Surrogate-model predictions

Task: estimate the surrogate r2SCAN+rVV10 result for P63/mmc AuSn(10-10) on Fm-3m TaN(100).
Answer: W_sep 1.26 J m⁻²